{"compound": "Ta₀.₄₆Ni₀.₃₁W₀.₂₃ glass", "method": "ML-r2SCAN", "remark": "a learned potential made the glass", "formation energy per atom (E_form) [eV per atom]": 0.1}
{"compound": "amorphous silicon-carbon-nitrogen-hydrogen (33 at.% Si, 24 at.% C, 32 at.% N and 11 at.% H, density 2.429 g/cm³)", "method": "ML-r2SCAN+rVV10", "remark": "a learned potential made the glass", "formation energy per atom (E_form) [eV per atom]": -0.4}